Machine-learning estimates, not calculations

| Crystal | System | Theory | Energy gain upon Al_Ga(0) + Cr_i(+3) → Al_Ga–Cr_i(+3) [eV] |
|---|---|---|---|
| α-GaN | Al in place of one Ga atom paired with a Cr interstitial | surrogate HSE06 | -0.01 |